Values estimated by a neural network for known or invented materials:

formula; theory; interface dipole barrier [eV]
SrHCl(001) with a Cu2ZnGeSe4(101) overlayer; ML-r²SCAN+rVV10; 0.24
P63/mmc CuScO2(10-10) on R-3c TeO3(0001); ML-r²SCAN+rVV10; -2.91
P-3m1 CaCd2P2(10-11) on Fd-3m ZnGa2O4(110); ML-r²SCAN+rVV10; -1.06
BAs(110) with a cubic HfO2(111) overlayer; ML-r²SCAN+rVV10; -1.04
Ta2O5(100) with a CsH(110) overlayer; ML-r²SCAN+rVV10; -2.61
Fm-3m MgO(100) on Pnma AlO2H(100); ML-r²SCAN+rVV10; -0.21
orthorhombic SrZrO3(101) with a ZnV2O6(001) overlayer; ML-r²SCAN+rVV10; 0.88
LaSF(001) with an Al(111) overlayer; ML-r²SCAN+rVV10; -0.41